Surrogate-model predictions

compound  theory  remark  work of separation [J/m²]
film of Pt6Si5(001) [P21/m] on lead telluride (111) [Fm-3m]  ML-predicted r2SCAN+rVV10  this method failed a lab check: work of separation  0.91
film of iron(110) [Im-3m] on pentavanadium trisilicide (110) [I4/mcm]  ML-predicted r2SCAN+rVV10  -  5.33
film of tungsten mononitride (10-10) [P-6m2] on ruthenium aluminide (100) [Pm-3m]  ML-predicted r2SCAN+rVV10  -  4.92
vanadium(110)–Mo-terminated CuAl2-type dimolybdenum boride (001) interface  ML-predicted r2SCAN+rVV10  this method has passed no lab check, and failed one on pairs that react  5.65
film of ytterbium(111) [Fm-3m] on Al5C3N(0001) [P63/mmc]  ML-predicted r2SCAN+rVV10  this method failed a lab check: work of separation  1.07
film of lithium(110) [Im-3m] on hafnium oxide (111) [Fm-3m]  ML-predicted r2SCAN+rVV10  this method failed a lab check: work of separation  1.22
film of nickel monosilicide (111) [Pnma] on thallium(0001) [P63/mmc]  ML-predicted r2SCAN+rVV10  -  1.8
Pm-3m TiRu(111) on Fm-3m TaN(100)  ML-predicted r2SCAN+rVV10  -  3.48
film of copper(100) [Fm-3m] on sodium bromide (100) [Fm-3m]  ML-predicted r2SCAN+rVV10  this method failed a lab check: work of separation  0.45
film of V3B4(110) [Immm] on Ca4As2O(001) [I4/mmm]  ML-predicted r2SCAN+rVV10  this method failed a lab check: work of separation  1.36
film of SrTl(100) [Pm-3m] on titanium hydride (101) [I4/mmm]  ML-predicted r2SCAN+rVV10  -  1.18
film of LiZn(100) [Fd-3m] on calcium hydride iodide (001) [P4/nmm]  ML-predicted r2SCAN+rVV10  this method failed a lab check: work of separation  0.26
Pbcn Mo2C(010) on P42/nmc HfO2(100)  ML-predicted r2SCAN+rVV10  this method failed a lab check: work of separation  2.27
film of Hf2Ge(112) [I4/mcm] on barium aluminate (0001) [P6322]  ML-predicted r2SCAN+rVV10  this method failed a lab check: work of separation  2.2
film of CaAg(010) [Cmcm] on magnesium(10-10) [P63/mmc]  ML-predicted r2SCAN+rVV10  -  1.15
Fd-3m YPt2(110) on Im-3m Ra(110)  ML-predicted r2SCAN+rVV10  -  2.2
platinum(111)–MnP-type iridium monosilicide (011) interface  ML-predicted r2SCAN+rVV10  this method has passed no lab check, and failed one on pairs that react  3.56
film of HfMo2(100) [Fd-3m] on Zr5Te4(110) [I4/m]  ML-predicted r2SCAN+rVV10  -  2.25
film of copper(111) [Fm-3m] on palladium sulfide (001) [P42/m]  ML-predicted r2SCAN+rVV10  this method failed a lab check: work of separation  2.07
film of lanthanum oxybromide (001) [P4/nmm] on silver phosphate (100) [P-43n]  ML-predicted r2SCAN+rVV10  -  0.73
film of nickel disilicide (111) [Fm-3m] on silver molybdate (111) [Fd-3m]  ML-predicted r2SCAN+rVV10  this method failed a lab check: work of separation  1.45
film of tantalum(111) [Im-3m] on scandium monotelluride (10-10) [P63/mmc]  ML-predicted r2SCAN+rVV10  -  1.85
film of zirconium monogermanide (110) [Pnma] on thorium monoselenide (100) [Fm-3m]  ML-predicted r2SCAN+rVV10  -  1.56
film of dimolybdenum nitride (001) [I41/amd] on CoSn(10-10) [P6/mmm]  ML-predicted r2SCAN+rVV10  -  2.91